Estimated by a model fitted to DFT

- Hf0.5Zr0.5O2 in hafnia's polar orthorhombic form, with Hf and Zr in alternate (001) planes, Ca substituting for Zr next to Mg substituting for Zr: surrogate HSE06 fixed-charge binding energy (q = 0) 1.32 eV
- cubic Y2O3 (Ia-3), Zn on Y's site next to Zr on Y's site: surrogate HSE06 (remark: shallow levels aren't counted) E(0/-2) − E_VBM 5.12 eV
- baddeleyite-type HfO2, extra Fe atom between lattice sites directly beside N at an interstitial site: estimated HSE06 binding energy (Fermi level at the host's own trapped hole's level) -2.19 eV
- LaAlO3 (R-3c), vanadium migration by the interstitial mechanism, rhombohedral, charge +3: ML-estimated DFT-HSE06 migration barrier 1.85 eV
- β-Ga2O3, 1NN complex of a single Ga vacancy with C at an interstitial site: ML-estimated HSE06 (remark: shallow levels aren't counted) energy of the +1/0 transition above the valence band top 1.57 eV
- monoclinic ZrO2 (P21/c), Fe interstitial in the first coordination shell of the Nb_Zr substitutional defect: surrogate HSE06 (remark: shallow levels aren't counted) distance of the 0/-1 level below the conduction band 0.82 eV
- 4H-SiC, interstitial Li atom as a nearest neighbour of an extra Cr atom between lattice sites: ML-estimated HSE06 fixed-charge binding energy for Cr_i(0) + Li_i(+1) → Cr_i–Li_i(+1) 0.82 eV
- c-In2O3, Al_In-Te_O complex: estimated HSE06 (remark: shallow levels aren't counted) +6/+4 charge-state transition energy above the VBM 0.6 eV
- wurtzite GaN, nearest-neighbour pair of Fe substituting for Ga and substitutional Hf on the Ga site: ML-estimated HSE06 (remark: shallow levels aren't counted) E(+1/0) − E_VBM 2.14 eV
- GaSb, Be_int [0], zinc-blende: surrogate HSE06 migration barrier 0.74 eV
- rutile SnO2, one Sb atom in place of a host Sn atom immediately neighbouring Li substituting for Sn: ML-estimated HSE06 (remark: shallow levels aren't counted) -1/-2 transition level relative to the CBM (downward) 1.43 eV
- diamond, first-neighbour pair formed by O on the C sublattice and Pd substituting for C: ML-predicted HSE06 binding energy for E_F pinned at the conduction band's bottom 3.46 eV